Predictions of a model fitted to DFT for possibly hypothetical materials.

Formula  Space group  System  Method  Remark  Result
MgN₂Nb  R3̄m  -  ML-r2SCAN  -  formation energy -1.22 eV per atom
RbTl2BiF6  P21/c  -  ML-r2SCAN  -  formation energy -2.37 eV per atom
ZrV4P6  P21  neutral V vacancy, V-rich  ML-PBEsol  -  formation energy 3.07 eV
1L PdSe₂ supported on Ru (0001)  -  -  ML-r²SCAN+rVV10  -  unrelaxed work of separation 3.44 J/m²
Au₅Nb₆Ti  Cmmm  -  ML-r2SCAN  -  formation energy -0.19 eV per atom
CdGe₇Rb₂Se₂₀Si₂  P4̄m2  temperature: 300  ML-r²SCAN+rVV10  -  mean lattice thermal conductivity with one isotope of each element at 300 K by the Boltzmann equation in r2SCAN 0.36 W/(m K)
BiO₃₆Ta₁₁Y₄  P1̄  (0 0 1) facet  ML-r2SCAN  -  surface energy 1.21 J/m²
I4/mmm Dy2O2Te(103) on P63/mmc MoSe2(0001)  -  -  ML-r²SCAN+rVV10 with HSE06 band edges  4f levels left out  valence offset (film less substrate) 0.70 eV
I4/m Hf5Te4(110) on P213 RuSi(100)  -  -  ML-r²SCAN+rVV10  this method failed a lab check  work of separation 2.06 J/m²
BaBi₄Ho₂S₁₀  P1̄  -  ML-HSE06  4f levels left out  predicted band gap 2.14 eV
Ba₂CuGaS₄  P2₁/m  -  ML-r2SCAN  -  formation energy -1.58 eV per atom
Mo alloyed with Tl (T = 450 K)  -  -  ML-r2SCAN  -  free energy of segregation to grain boundaries -1.39 eV